Values estimated by a neural network for possibly hypothetical materials (not first-principles results)

compound & space group & system & theory & remark & result \\
\hline
Hf3NSi & Cmcm & (110)-oriented surface & ML-RPBE & - & DFT-RPBE CO adsorption energy -2.38 eV \\
intermetallic Y2NbRh2 & Immm & neutral yttrium vacancy, in the yttrium-rich limit & ML-DFT (r2SCAN) & - & ΔE_f 3.26 eV \\
a-Se-Zn-Te (41 at.% Zn and 17 at.% Te, balance Se) & - & - & ML-r2SCAN+rVV10 & a learned potential made the glass & density ρ 5.05 g/cm3 \\
AsScSe3Zr & Pmmm & - & ML-DFT (r2SCAN) & - & formation energy from the elements -1.40 eV/atom \\
C14H15N5O & P-1 & - & ML-r2SCAN+rVV10 & - & hole mass 8.8 mₑ \\
cubic NaBr (110) on a tetragonal TmOI (001) substrate & - & - & ML-r2SCAN+rVV10 & this method failed a lab check & work per unit area to separate the interface into two free surfaces 0.20 J/m2 \\
Na solute in Ta at 900 K & - & - & ML-DFT (r2SCAN) & - & grain boundary segregation free energy -0.99 eV \\
InSe monolayer supported on AuIn2 (111) & - & - & ML-r2SCAN+rVV10 with HSE06 band edges & this method failed a lab check & Schottky barrier to the conduction band 0.20 eV \\
Fe6Co8Ni4Ag2Te3S & C2/m & - & ML-DFT (r2SCAN) & - & formation energy from the elements -0.06 eV/atom \\
lithium indium aluminum telluride Li2InAlTe4 & I-42m & - & ML-r2SCAN and r2SCAN+rVV10 & - & total (electronic + ionic) dielectric constant 8.7 \\
amorphous Fe69Co5B16Ge10 & - & - & ML-DFT (r2SCAN) & a learned potential made the glass; the modulus is about 15% above a fully relaxed glass's & Young's modulus 153 GPa \\
S2Tb2Te & Immm & - & ML-r2SCAN+rVV10 & without LO-TO splitting & highest optical phonon frequency at Γ 304 cm^-1 \\
chalcopyrite AgAlTe2 (101) on a tetragonal Ba3SiO5 (112) substrate & - & - & ML-r2SCAN+rVV10 & this method failed a lab check & work per unit area to separate the interface into two free surfaces 0.71 J/m2 \\
P10RaSi7 & P1 & - & ML-DFT (r2SCAN) & - & isotopically pure average lattice thermal conductivity at room temperature (r2SCAN, BTE) 5.7 W/mK \\
C7H3AgN2O2Mo & P21/c & - & ML-hybrid DFT (HSE06) & - & estimated bandgap 2.72 eV \\
niobium germanide Nb3Ge5 & C2/c & - & ML-DFT (r2SCAN) & - & estimated bandgap 0.00 eV \\